Estimated by a model fitted to DFT

When a single Mg atom replacing C in the first coordination shell of the O_C substitutional defect in 4H-SiC is calculated with ML-predicted HSE06 (remark: shallow levels aren't counted), the +3/+2 level relative to the VBM is 0.02 eV.